Estimated by a model fitted to DFT

ML-estimated hybrid DFT (HSE06) run on InGaZnO4 [P2/m], Na on Ga's site next to Sr on In's site, an ordered alloy finished: binding energy (positive if they attract) (Na_Ga(0) + Sr_In(+1) → Na_Ga–Sr_In(+1)) = 0.83 eV
ML-estimated hybrid DFT (HSE06) run on 4H-SiC [#186], Al_C–As_C center finished: binding energy (positive if they attract) (Al_C(-1) + As_C(+1) → Al_C–As_C(0)) = 0.31 eV
ML-hybrid DFT (HSE06) run on 2H-MoS2, O_S–Li_i center finished: binding energy (positive if they attract) (between neutral defects) = 0.09 eV
estimated hybrid DFT (HSE06) run on HfO2 [#29], Ag_Hf–Cr_i center finished: binding energy (positive if they attract) (Ag_Hf(-1) + Cr_i(+4) → Ag_Hf–Cr_i(+3)) = 1.81 eV
surrogate hybrid DFT (HSE06) run on B4 ZnO, H_i–Zn_i center finished: binding energy (positive if they attract) (between neutral defects) = -0.23 eV
estimated hybrid DFT (HSE06) run on β-Ga2O3 [C2/m], W on Ga's site next to Zr on Ga's site finished: binding energy (positive if they attract) (W_Ga(0) + Zr_Ga(+1) → W_Ga–Zr_Ga(+1)) = 0.08 eV
surrogate hybrid DFT (HSE06) run on monoclinic ZrO2, Ga_O–Sr_Zr center finished: binding energy (positive if they attract) (Ga_O(+5) + Sr_Zr(-2) → Ga_O–Sr_Zr(+3)) = 2.67 eV
ML-predicted hybrid DFT (HSE06) run on HfZrO4 [#7], La_Hf–V_Zr center, compositionally ordered alloy finished: binding energy (positive if they attract) (La_Hf(-1) + v_Zr(-2) → La_Hf–v_Zr(-3)) = 0.59 eV
surrogate hybrid DFT (HSE06) run on alpha-quartz GeO2 [P3121], Y on Ge's site next to interstitial F finished: binding energy (positive if they attract) (Y_Ge(0) + F_i(0) → Y_Ge–F_i(0)) = 1.52 eV
ML-hybrid DFT (HSE06) run on h-BN [P63/mmc], Sb on B's site next to interstitial O finished: binding energy (positive if they attract) (Fermi level at the conduction band's bottom) = 0.89 eV
ML-hybrid DFT (HSE06) run on zircon-type HfSiO4, Mo_Hf–Ta_Si center finished: binding energy (positive if they attract) (Mo_Hf(0) + Ta_Si(+1) → Mo_Hf–Ta_Si(+1)) = 0.38 eV
ML-estimated hybrid DFT (HSE06) run on wurtzite AlN [#186], As_N–Zr_Al center finished: binding energy (positive if they attract) (As_N(0) + Zr_Al(+1) → As_N–Zr_Al(+1)) = 0.13 eV
surrogate hybrid DFT (HSE06) run on 2H-WS2 [P63/mmc], Be on W's site next to Be on W's site finished: binding energy (positive if they attract) (Be_W(-1) + Be_W(0) → Be_W–Be_W(-1)) = 0.98 eV
surrogate hybrid DFT (HSE06) run on corundum (Al2O3), Nb_Al–Na_i center finished: binding energy (positive if they attract) (Nb_Al(-1) + Na_i(+1) → Nb_Al–Na_i(0)) = 1.01 eV
ML-hybrid DFT (HSE06) run on bixbyite In2O3 [Ia-3], interstitial Cu next to interstitial Ni finished: binding energy (positive if they attract) (Fermi level at the host's own trapped hole's level) = -1.37 eV
ML-hybrid DFT (HSE06) run on wurtzite GaN [#186], O_N–Be_i center finished: binding energy (positive if they attract) (between neutral defects) = 0.04 eV
ML-estimated hybrid DFT (HSE06) run on cubic GaAs, F_As–O_i center finished: binding energy (positive if they attract) (between neutral defects) = 0.98 eV
estimated hybrid DFT (HSE06) run on anatase TiO2 [I41/amd], Lu on Ti's site next to Sc on Ti's site finished: binding energy (positive if they attract) (Lu_Ti(-1) + Sc_Ti(-1) → Lu_Ti–Sc_Ti(-2)) = -0.14 eV
surrogate hybrid DFT (HSE06) run on 2H-WSe2 [P63/mmc], As on Se's site next to Sn on W's site finished: binding energy (positive if they attract) (between neutral defects) = 0.11 eV
surrogate hybrid DFT (HSE06) run on zinc-blende SiGe [F-43m], Mg on Si's site next to Sb on Si's site, an ordered alloy finished: binding energy (positive if they attract) (Mg_Si(-2) + Sb_Si(+1) → Mg_Si–Sb_Si(-1)) = 0.55 eV
surrogate hybrid DFT (HSE06) run on diamond-cubic Ge [Fd-3m], Al on Ge's site next to interstitial Ge finished: binding energy (positive if they attract) (Fermi level at mid-gap) = 1.28 eV
surrogate hybrid DFT (HSE06) run on bixbyite Y2O3, Si_Y–Zn_Y center finished: binding energy (positive if they attract) (Si_Y(-1) + Zn_Y(-3) → Si_Y–Zn_Y(-4)) = 0.22 eV
ML-estimated hybrid DFT (HSE06) run on cubic CaF2, Sc_Ca–Cr_i center finished: binding energy (positive if they attract) (Sc_Ca(+1) + Cr_i(0) → Sc_Ca–Cr_i(+1)) = 0.6 eV
ML-hybrid DFT (HSE06) run on beta-Si3N4, B_Si–Se_N center finished: binding energy (positive if they attract) (Fermi level at the conduction band's bottom) = 0.19 eV